Surrogate-model predictions

crystal & symmetry & system & theory & remark & result \\
\hline
HfSiO4 & I41/amd & Cl on O's site next to interstitial F & ML-predicted HSE06 & - & binding energy (positive if they attract) (Cl_O(+2) + F_i(+1) → Cl_O–F_i(+3)) 0.84 eV \\
MgO & Fm-3m & Zr on Mg's site next to a vacancy of Mg & ML-predicted HSE06 & shallow levels aren't counted & transition level above valence band (0/-1) 5.58 eV \\
ferroelectric orthorhombic HfO$_2$ & - & O vacancy paired with an interstitial vanadium atom & surrogate HSE06 & - & binding energy (positive if they attract) (between neutral defects) 1.17 eV \\
zinc blende AlAs & - & La–Cl defect pair (La$_{\mathrm{Al}}$–Cl$_{\mathrm{i}}$) & surrogate HSE06 & shallow levels aren't counted & transition level below conduction band (+1/-1) 0.86 eV \\
orthorhombic Si$_2$N$_2$O & - & migration of the Cr interstitial, neutral & ML-predicted HSE06 & - & migration barrier 0.39 eV \\
monoclinic InGaZnO$_4$ & P2/m, no. 10 & Si–O defect pair (Si$_{\mathrm{Ga}}$–O$_{\mathrm{i}}$), compositionally ordered alloy & surrogate HSE06 & shallow levels aren't counted & transition level below conduction band (+2/+1) 2.9 eV \\
diamond cubic Si & - & Al–vacancy defect pair (Al$_{\mathrm{Si}}$–V$_{\mathrm{Si}}$) & ML-estimated HSE06 & shallow levels aren't counted & transition level below conduction band (-1/-2) 0.06 eV \\
zinc blende ZnTe & - & vacancy-mediated F diffusion on the Te sublattice, +2 charge state & ML-r2SCAN & - & migration barrier 1.71 eV \\